Surrogate-model predictions

OsB2 (110)–Pb (001) interface
functional: ML-r2SCAN+rVV10
remark: this method has passed no lab check, and failed one on pairs that react
work of separation: 1.61 J/m²

film of GaSb (100) on Bi2OS2 (001)
functional: ML-r2SCAN+rVV10
work of separation: 0.34 J/m²

film of Cu3NbSe4 (100) on monoclinic Al2O3 (100)
functional: ML-r2SCAN+rVV10
work of separation: 0.56 J/m²

film of Ge (100) on ZnSe2 (100)
functional: ML-r2SCAN+rVV10
work of separation: 1.08 J/m²

film of Hf3Te2 (001) on Sb (0001)
functional: ML-r2SCAN+rVV10
work of separation: 0.33 J/m²

film of FeAl3Si2 (100) on ErAs (100)
functional: ML-r2SCAN+rVV10
work of separation: 1.3 J/m²

film of CoSi2 (111) on AlP (111)B
functional: ML-r2SCAN+rVV10
remark: this method failed a lab check: work of separation
work of separation: 1.75 J/m²

film of Fe3O4 (100) on NdOCl (001)
functional: ML-r2SCAN+rVV10
remark: this method failed a lab check: work of separation
work of separation: 0.76 J/m²

film of BaAg5 (0001) on PtTe (0001)
functional: ML-r2SCAN+rVV10
work of separation: 1.14 J/m²

film of TaC (100) on HgIn (10-14)
functional: ML-r2SCAN+rVV10
work of separation: 1.19 J/m²

film of Mg (10-10) on PdSi (111)
functional: ML-r2SCAN+rVV10
work of separation: 2.19 J/m²

TaC (110)–In (101) interface
functional: ML-r2SCAN+rVV10
remark: this method has passed no lab check, and failed one on pairs that react
work of separation: 2.52 J/m²

I-42d CuInS2(101) on I41/a SrZnF4(101)
functional: ML-r2SCAN+rVV10
work of separation: 0.92 J/m²

Fm-3m Cu(100) on I4/mcm CoSn2(110)
functional: ML-r2SCAN+rVV10
work of separation: 2.23 J/m²

KTaO3 (110)–Au (001) interface
functional: ML-r2SCAN+rVV10
remark: this method failed a lab check: a work of adhesion's change between two substrates
work of separation: 0.64 J/m²

film of Rh (110) on trigonal Si3N4 (10-10)
functional: ML-r2SCAN+rVV10
remark: this method failed a lab check: work of separation
work of separation: 2.83 J/m²

Fm-3m Pb(100) on P4/mmm CoPt(101)
functional: ML-r2SCAN+rVV10
work of separation: 2.11 J/m²

I4/mmm TiAl3(101) on Fm-3m CsF(110)
functional: ML-r2SCAN+rVV10
remark: this method failed a lab check: work of separation
work of separation: 1.03 J/m²

film of bcc W (110) on Pm (0001)
functional: ML-r2SCAN+rVV10
work of separation: 3.34 J/m²

film of Ti2O (0001) on RuGa2 (111)
functional: ML-r2SCAN+rVV10
remark: this method failed a lab check: work of separation
work of separation: 3.54 J/m²

film of Ru5Si3 (100) on PaAs2 (001)
functional: ML-r2SCAN+rVV10
work of separation: 3.19 J/m²

film of NdSe (100) on PbTe (100)
functional: ML-r2SCAN+rVV10
remark: this method failed a lab check: work of separation
work of separation: 0.74 J/m²

film of TiAlN2 (001) [rock salt (100)] on Y2BiO2 (001)
functional: ML-r2SCAN+rVV10
work of separation: 1.68 J/m²

film of Co2Al9 (101) on InS (101)
functional: ML-r2SCAN+rVV10
remark: this method failed a lab check: work of separation
work of separation: 1.55 J/m²